Sc2S3 (discandium trisulfide) (No. 107), at T = 300 K by ML-r2SCAN => κ-weighted median phonon speed 3.24 km s⁻¹